Estimates for ideal, clean interfaces

formula; theory; remark; result
Pa-3 ZnSe2(110) on Fm-3m PbSe(110); ML-predicted r2SCAN+rVV10; -; work per unit area to separate the interface into two free surfaces 0.55 J m⁻²
tetragonal Ta2Si(101)/tetragonal Nb3B2(100); ML-predicted r2SCAN+rVV10; -; work per unit area to separate the interface into two free surfaces 4.33 J m⁻²
tetragonal AgAuF4(112)/orthorhombic YF3(101); ML-predicted r2SCAN+rVV10; -; work per unit area to separate the interface into two free surfaces 0.56 J m⁻²
Cu(001) deposited on Mo2C(110) (ζ-Fe2N structure); ML-predicted r2SCAN+rVV10; this method has passed no lab check, and failed one on pairs that react; reversible work per unit area to separate the interface into two free surfaces 3.4 J m⁻²
P-421m BaTe3(001) on Pca21 ZrO2(100); ML-predicted r2SCAN+rVV10; -; work per unit area to separate the interface into two free surfaces 0.47 J m⁻²
CoAl(110) deposited on LiF(001) (rock salt structure); ML-predicted r2SCAN+rVV10; this method failed a lab check: a work of adhesion's change between two substrates; reversible work per unit area to separate the interface into two free surfaces 0.34 J m⁻²
B2 PrCd(100)/cubic SrTl(100); ML-predicted r2SCAN+rVV10; -; work per unit area to separate the interface into two free surfaces 1.68 J m⁻²
Pm-3m BaZrO3(100) on I4/mmm SnF4(001); ML-predicted r2SCAN+rVV10; -; work per unit area to separate the interface into two free surfaces 0.58 J m⁻²